Machine-learning estimates, not calculations

1. beta-Ga2O3 (C2/m), V_O-Li_i pair: estimated HSE06 binding energy (positive if they attract) (between neutral defects) 0.17 eV